A fitted model's guesses for possibly hypothetical materials.

Al4O11Y4 in Pm was studied in ML-DFT-HSE06, where its ion-clamped dielectric constant equals 4.41.
AgGaS3Zn in Cm was studied in ML-r²SCAN and r²SCAN+rVV10, where its ion-clamped dielectric constant equals 5.98.